Q: What does ML-r²SCAN+rVV10 give for In₈As₂Se₉ (P3)?
A: The electron density of states mass is 0.141 m_e.

Task: estimate the ML-r²SCAN result for TaAg₂CsO₄ (I4̄2m).
Answer: electron density of states mass 0.48 m_e

Q: What does ML-r²SCAN+rVV10 give for Mo₉ReI₂₄F₄ (P4/mnc)?
A: The electron density of states mass is 6.5 m_e.

Task: estimate the ML-r²SCAN+rVV10 result for AlHgMgCuSe₄ (I4̄).
Answer: electron density of states mass 0.118 m_e

Q: What does ML-r²SCAN+U give for Ag4FeO3 (Cc)?
A: The electron density of states mass is 0.94 m_e.

Q: What does ML-r²SCAN+rVV10 give for GaSi₂O₃ (R3̄m)?
A: The electron density of states mass is 1.31 m_e.

Q: What does ML-r²SCAN give for Rh₂MgTeO₆ (R3)?
A: The electron density of states mass is 3.4 m_e.

Q: What does ML-r²SCAN+rVV10 give for Ga₇H₉N (Fdd2)?
A: The electron density of states mass is 2.06 m_e.

Q: What does ML-r²SCAN+rVV10 give for RbLiBr2 (Cmcm)?
A: The electron density of states mass is 0.37 m_e.

Task: estimate the ML-r²SCAN+rVV10 result for LaAgCdBr₆ (P3̄1c).
Answer: electron density of states mass 0.55 m_e

Q: What does ML-r²SCAN give for K3Cd2F7 (I4/mmm)?
A: The electron density of states mass is 0.59 m_e.

Q: What does ML-r²SCAN give for Sr2CaHfAgF11 (Imm2)?
A: The electron density of states mass is 0.67 m_e.

Q: What does ML-r²SCAN+rVV10 give for Sb₇H₇IO₆Zn (Cmm2)?
A: The electron density of states mass is 1.77 m_e.

Task: estimate the ML-r²SCAN+rVV10 result for C16H24Cl2N4O2S2 (P-1).
Answer: electron density of states mass 5.9 m_e

Q: What does ML-r²SCAN give for ZrSr₂F₈ (Cm)?
A: The electron density of states mass is 13.0 m_e.

Task: estimate the ML-r²SCAN+rVV10 result for HgLiI₂ (P1̄).
Answer: electron density of states mass 1.20 m_e